Compound & Symmetry & Theory & Drude plasma energy ħΩ_p [eV] \\
\hline
Hf3NbHg2Te2 & P3m1, No. 156 & ML-DFT (r2SCAN) & 2.76 \\